Machine-learning estimates, not calculations

Task: estimate the ML-predicted r2SCAN+rVV10 result for a film of trigonal AgScSe₂(101̄0) on TiO₂(110) [P4₂/mnm].
Answer: work of separation 1.21 J/m²